Surrogate-model predictions for possibly hypothetical materials (not simulated directly).

Dy<sub>2</sub>O<sub>3</sub>(110) with a V(110) overlayer | ML-r2SCAN+rVV10 | shortest interatomic distance across the interface: 1.94 Å
P21/m Ir4Si5(001) on R-3c Ga2O3(0001) | ML-r2SCAN+rVV10 | shortest interatomic distance across the interface: 1.74 Å
TiO<sub>2</sub>(100) [P4<sub>2</sub>/mnm] with a BaZnOS(010) overlayer | ML-r2SCAN+rVV10 | shortest interatomic distance across the interface: 2.52 Å
InSe(0001) [P-6m2] with a Ni<sub>3</sub>S<sub>2</sub>(10-11) overlayer | ML-r2SCAN+rVV10 | shortest interatomic distance across the interface: 2.68 Å
trigonal Si<sub>3</sub>N<sub>4</sub>(10-10) with a BaMoO<sub>4</sub>(001) overlayer, lattice match 2 | ML-r2SCAN+rVV10 | shortest interatomic distance across the interface: 1.66 Å
cubic HfO<sub>2</sub>(111) with a Pd<sub>3</sub>Te<sub>2</sub>(010) overlayer | ML-r2SCAN+rVV10 | shortest interatomic distance across the interface: 2.27 Å
MgTe(10-10) with an AlN(10-10) overlayer | ML-r2SCAN+rVV10 | shortest interatomic distance across the interface: 2.08 Å
Au<sub>2</sub>O<sub>3</sub>(110) with an Au<sub>2</sub>O<sub>3</sub>(010) overlayer | ML-r2SCAN+rVV10 | shortest interatomic distance across the interface: 1.96 Å
Pmc21 ScAlN2(100) [wurtzite (11-20)] on P-6c2 BaTiSi3O9(0001) | ML-r2SCAN+rVV10 | shortest interatomic distance across the interface: 1.68 Å
ZrH<sub>2</sub>(112) with a Co<sub>2</sub>MnSn(110) overlayer, lattice match 4 | ML-r2SCAN+rVV10 | shortest interatomic distance across the interface: 1.85 Å
GaAs(100) with a hexagonal MoS<sub>2</sub>(0001) overlayer | ML-r2SCAN+rVV10 | shortest interatomic distance across the interface: 2.80 Å
R-3m LaCuO2(11-20) on R-3m LiRhO2(10-14) | ML-r2SCAN+rVV10 | shortest interatomic distance across the interface: 2.00 Å
Ca<sub>2</sub>GeO<sub>4</sub>(101) with a BaTe(100) overlayer | ML-r2SCAN+rVV10 | shortest interatomic distance across the interface: 2.59 Å
MgGeAs<sub>2</sub>(001) with a NaF(100) overlayer | ML-r2SCAN+rVV10 | shortest interatomic distance across the interface: 2.15 Å
R-3m B13C2(0001) on Cmc21 Al4CO4(010) | ML-r2SCAN+rVV10 | shortest interatomic distance across the interface: 1.45 Å
ZnSe(100) with a Pb(100) overlayer, lattice match 2 | ML-r2SCAN+rVV10 | shortest interatomic distance across the interface: 2.83 Å
orthorhombic CsPbBr<sub>3</sub>(010) with a ZnAs(010) overlayer | ML-r2SCAN+rVV10 | shortest interatomic distance across the interface: 2.45 Å
Fm-3m SrTe(100) on Pmmn Ag3Sn(100) | ML-r2SCAN+rVV10 | shortest interatomic distance across the interface: 2.97 Å
Fm-3m Pd(111) on Pnma NiSi(111), fit 4 | ML-r2SCAN+rVV10 | shortest interatomic distance across the interface: 2.24 Å
ZnTiO<sub>3</sub>(0001) with a Ni<sub>3</sub>S<sub>2</sub>(01-12) overlayer | ML-r2SCAN+rVV10 | shortest interatomic distance across the interface: 2.10 Å
Fm-3m TiN(100) on I4/mcm Ba3SiO5(112) | ML-r2SCAN+rVV10 | shortest interatomic distance across the interface: 2.00 Å
YCu<sub>5</sub>(0001) with an Ir(111) overlayer | ML-r2SCAN+rVV10 | shortest interatomic distance across the interface: 2.56 Å
BiGaO<sub>3</sub>(001) with a tetragonal PbTiO<sub>3</sub>(100) overlayer | ML-r2SCAN+rVV10 | shortest interatomic distance across the interface: 1.90 Å
CuAlTe<sub>2</sub>(103) with a Cu<sub>3</sub>NbS<sub>4</sub>(100) overlayer | ML-r2SCAN+rVV10 | shortest interatomic distance across the interface: 2.32 Å